Ca2 Ge1 Pd2 in Fdd2 by ML-r²SCAN → resistivity ρ at 300 K 71 uOhm cm
In0.6875Ga0.3125As0.25P0.75/Al0.375Ga0.625Sb on InP(001) by ML-HSE06 with spin–orbit coupling (remark: this method failed a lab check) → valence band offset E_v(first layer) − E_v(second layer) -0.93 eV
B2 O5 Ti1 in Amm2, (131) facet, from the bulk band edges by ML-HSE → ionization potential 8.65 eV
S3 Ti1 in P2₁/m, Cl on the S site by ML-r²SCAN+rVV10 with HSE06 band edges (remark: further charges may be stable) → charge-state transition level (+1/0) referenced to the VBM 0.96 eV
C1 Hf1 Ir5 Mn3 Se9 in Pmmm, (120) facet by ML-r²SCAN → γ_surf 0.66 J/m2
Ge5 Si11 in Cm, (021) facet by ML-r²SCAN → γ_surf 1.47 J/m2
Hf₅Si₃/O-terminated diamond (100) by ML-r²SCAN with HSE06 band edges (remark: this method failed a lab check) → electron barrier height 2.95 eV
crystalline HfN on amorphous HfO2 by ML-r²SCAN (remark: a learned potential made the glass; this method failed a lab check) → effective metal work function 3.55 eV
Ba₂ZnO₃ (001) (C2/c) with a Mo₃Si (110) (Pm3̄n) overlayer by ML-r²SCAN+rVV10 (remark: this method failed a lab check) → interface separation energy 1.93 J/m2
a-Al₂O₃ with a Sb metal gate by ML-r²SCAN (remark: a learned potential made the glass; this method failed a lab check) → effective metal work function 4.48 eV
β-Al₁.₅In₀.₅O₃/β-Al₀.₂₅In₀.₂₅Ga₁.₅O₃ interface, strained to β-Al₁.₂₅Ga₀.₇₅O₃ (2̄01) by an ML model of a dielectric-dependent hybrid with spin–orbit coupling (remark: this method failed a lab check) → conduction band offset E_c(second layer) − E_c(first layer) -0.86 eV
Mn1 Si2 in P6₂22, (101̄0) facet, from the bulk band edges by ML-HSE → ionization potential 4.72 eV
a-Si₀.₅₅B₀.₄₅O₀.₇₁N₀.₇₁ by ML-r²SCAN+rVV10 (remark: a learned potential made the glass) → energy of formation -1.79 eV/atom
Ti3Ir3Ga2 in P4/mmm, (110) surface by ML-r²SCAN → workfunction 4.41 eV
Ca6 Ir2 Pd1 in Immm, one palladium and one iridium atom with their lattice sites swapped, charge: 0 by ML-r²SCAN → total energy change on exchanging the positions of two nearby atoms 0.15 eV
Ge4 U2 V3 in Pnma by ML-r²SCAN → formation enthalpy -0.48 eV/atom